1. junction between CdxMg1−xS (x = 0.0625) and Si1−xGex (x = 0.71875), pseudomorphic on ZnSe(110): ML-HSE06 + SOC (remark: this method failed a lab check) electron barrier from Cd0.0625Mg0.9375S into Si0.28125Ge0.71875 -0.41 eV
2. junction between Ge1−xSnx (x = 0.09375) and Si1−xGex (x = 0.6875), pseudomorphic on Si0.84375Ge0.15625(110): ML-HSE06 + SOC (remark: this method failed a lab check) electron barrier from Ge0.90625Sn0.09375 into Si0.3125Ge0.6875 0.17 eV
3. junction between In0.375Al0.625As0.5625P0.4375 and In0.5625Al0.375Ga0.0625As0.625P0.375, pseudomorphic on Ge(110): ML-HSE06 + SOC (remark: this method failed a lab check) electron barrier from In0.375Al0.625As0.5625P0.4375 into In0.5625Al0.375Ga0.0625As0.625P0.375 -0.06 eV
4. Al0.0625Ga0.9375P0.1875Sb0.8125/Hg0.0625Cd0.5625Mg0.375Se on InAs0.125P0.875(001): ML-HSE06 + SOC (remark: this method failed a lab check) electron barrier from Al0.0625Ga0.9375P0.1875Sb0.8125 into Hg0.0625Cd0.5625Mg0.375Se -0.56 eV
5. junction between GaSb and In0.5625Al0.4375As0.5Sb0.5, pseudomorphic on In0.125Al0.875Sb(001): ML-HSE06 + SOC (remark: this method failed a lab check) electron barrier from GaSb into In0.5625Al0.4375As0.5Sb0.5 -0.02 eV
6. InP/Al0.625Ga0.375As on InP(110): ML-HSE06 + SOC (remark: this method failed a lab check) electron barrier from InP into Al0.625Ga0.375As 0.35 eV
7. InP/In0.6875Al0.3125As on AlP0.25Sb0.75(001): ML-HSE06 + SOC (remark: this method failed a lab check) electron barrier from InP into In0.6875Al0.3125As -0.04 eV
8. Zn0.75Mg0.25Se/Si0.375Ge0.625 on Si0.25Ge0.75(001): ML-HSE06 + SOC (remark: this method failed a lab check) electron barrier from Zn0.75Mg0.25Se into Si0.375Ge0.625 -0.12 eV
9. junction between Ge and In0.875Al0.125As0.125P0.875, pseudomorphic on Ge(110): ML-HSE06 + SOC (remark: this method failed a lab check) electron barrier from Ge into In0.875Al0.125As0.125P0.875 0.03 eV
10. junction between InxGa1−xAs (x = 0.125) and In0.4375Ga0.5625As0.3125Sb0.6875, pseudomorphic on AlAs0.6875P0.3125(001): ML-HSE06 + SOC (remark: this method failed a lab check) electron barrier from In0.125Ga0.875As into In0.4375Ga0.5625As0.3125Sb0.6875 -0.05 eV
11. junction between InAs1−xPx (x = 0.625) and In0.3125Ga0.6875As0.25Sb0.75, pseudomorphic on In0.3125Al0.6875Sb(001): ML-HSE06 + SOC (remark: this method failed a lab check) electron barrier from InAs0.375P0.625 into In0.3125Ga0.6875As0.25Sb0.75 0.17 eV
12. Si0.71875Ge0.21875Sn0.0625/Si0.875Ge0.125 on Si0.75Ge0.25(001): ML-HSE06 + SOC (remark: this method failed a lab check) electron barrier from Si0.71875Ge0.21875Sn0.0625 into Si0.875Ge0.125 -0.10 eV